Machine-learning estimates, not calculations

ML-predicted r2SCAN+rVV10 gives Bi$_{12}$SiO$_{20}$(100) deposited on SrSe(100) an ideal work of separation of 0.83 J m-2.
ML-predicted r2SCAN+rVV10 gives Ti$_2$GaC(10$\bar{1}$0) deposited on CaO$_2$H$_2$(0001) (remark: this method failed a lab check: work of separation) an ideal work of separation of 0.83 J m-2.
ML-predicted r2SCAN+rVV10 gives Pm-3m TbZn(100) on F-43m BAs(100) (remark: this method failed a lab check: work of separation) an ideal work of separation of 3.13 J m-2.
ML-predicted r2SCAN+rVV10 predicts that TaSb$_2$(20$\bar{1}$) deposited on CdP$_2$(100) (remark: this method failed a lab check: work of separation) has an ideal work of separation of 0.75 J m-2.
ML-predicted r2SCAN+rVV10 gives YB$_4$(001) deposited on Cs$_2$SnCl$_6$(100) (remark: this method failed a lab check: work of separation) an ideal work of separation of 0.65 J m-2.
ML-predicted r2SCAN+rVV10 predicts that P21/c MoO2(10-1) on Cmc21 MoP2(010) has an ideal work of separation of 1.66 J m-2.
ML-predicted r2SCAN+rVV10 predicts that Th(111) deposited on Ti$_2$AlN(10$\bar{1}$0) has an ideal work of separation of 2.07 J m-2.
ML-predicted r2SCAN+rVV10 predicts that Hf$_5$Si$_3$(0001) deposited on hexagonal La(0001) has an ideal work of separation of 2.74 J m-2.
ML-predicted r2SCAN+rVV10 predicts that P63/mcm Ti5Si3(0001) on P-3m1 Ni2In3(01-11) has an ideal work of separation of 2.85 J m-2.
ML-predicted r2SCAN+rVV10 gives Zr(0001) deposited on RbLuSe$_2$(0001) (remark: this method failed a lab check: work of separation) an ideal work of separation of 0.36 J m-2.
ML-predicted r2SCAN+rVV10 gives LaCd(100) deposited on ZrAl$_3$(001) an ideal work of separation of 2.57 J m-2.
ML-predicted r2SCAN+rVV10 predicts that NdTe(100) deposited on SrF$_2$(110) (remark: this method failed a lab check: work of separation) has an ideal work of separation of 0.41 J m-2.
ML-predicted r2SCAN+rVV10 predicts that SrSn$_2$As$_2$(0001) deposited on GaP(110) (remark: this method failed a lab check: work of separation) has an ideal work of separation of 0.51 J m-2.
ML-predicted r2SCAN+rVV10 gives Cr$_2$AlC(0001) deposited on SiO$_2$(101) [P4$_1$2$_1$2] (remark: this method failed a lab check: work of separation) an ideal work of separation of 2.77 J m-2.
ML-predicted r2SCAN+rVV10 gives Mo$_5$Ge$_3$(100) deposited on InI(010) (remark: this method failed a lab check: work of separation) an ideal work of separation of 1.07 J m-2.
ML-predicted r2SCAN+rVV10 predicts that Nb$_3$Ge(100) deposited on SrMnO$_3$(100) (remark: this method failed a lab check: work of separation) has an ideal work of separation of 4.2 J m-2.
ML-predicted r2SCAN+rVV10 gives ZrNi$_3$(0001) deposited on Sr$_2$TiO$_4$(001) (remark: this method failed a lab check: work of separation) an ideal work of separation of 1.35 J m-2.
ML-predicted r2SCAN+rVV10 gives I4/mcm Co2B(101) on F-43m HoAuSn(110) (remark: this method failed a lab check: work of separation) an ideal work of separation of 3.13 J m-2.
ML-predicted r2SCAN+rVV10 gives MgMoN$_2$(10$\bar{1}$0) deposited on ZnO(11$\bar{2}$0) an ideal work of separation of 1.13 J m-2.
ML-predicted r2SCAN+rVV10 gives LuS(100) deposited on Ba$_2$NF(10$\bar{1}$4) (remark: this method failed a lab check: work of separation) an ideal work of separation of 0.8 J m-2.
ML-predicted r2SCAN+rVV10 gives Cu$_6$Sn$_5$(110) deposited on NbP(001) an ideal work of separation of 3.27 J m-2.
ML-predicted r2SCAN+rVV10 predicts that Pm-3m LaZn(110) on Fm-3m ScN(100) (remark: this method failed a lab check: work of separation) has an ideal work of separation of 1.45 J m-2.
ML-predicted r2SCAN+rVV10 gives Fm-3m InTe(100) on P-62m CaAgP(10-10) (remark: this method failed a lab check: work of separation) an ideal work of separation of 1.16 J m-2.
ML-predicted r2SCAN+rVV10 predicts that Pmc21 InGaN2(010) [wurtzite (10-10)] on Pnma Ca2GeO4(100) has an ideal work of separation of 1.86 J m-2.
ML-predicted r2SCAN+rVV10 gives Pm-3m NiAl(111) on Cmcm TiSi2(010) an ideal work of separation of 4.03 J m-2.
ML-predicted r2SCAN+rVV10 gives Ta$_2$Si(112) deposited on YZn(110) an ideal work of separation of 3.24 J m-2.
ML-predicted r2SCAN+rVV10 gives BiAlO$_3$(11$\bar{2}$0) deposited on Mg$_2$Si(110) an ideal work of separation of 2.07 J m-2.
ML-predicted r2SCAN+rVV10 predicts that NbB$_2$(10$\bar{1}$1) deposited on LiI(110) (remark: this method failed a lab check: work of separation) has an ideal work of separation of 0.61 J m-2.
ML-predicted r2SCAN+rVV10 predicts that P6/mmm NbAu2(10-10) on P6/mmm YGa2(0001) has an ideal work of separation of 3.46 J m-2.
ML-predicted r2SCAN+rVV10 predicts that Sm$_2$O$_2$Se(01$\bar{1}$1) deposited on BeO(11$\bar{2}$0) has an ideal work of separation of 0.82 J m-2.
ML-predicted r2SCAN+rVV10 predicts that Nb$_3$Se$_4$(10$\bar{1}$0) deposited on PbSe(110) (remark: this method failed a lab check: work of separation) has an ideal work of separation of 0.92 J m-2.
ML-predicted r2SCAN+rVV10 gives YB$_2$(10$\bar{1}$1) deposited on HoN(100) (remark: this method failed a lab check: work of separation) an ideal work of separation of 1.93 J m-2.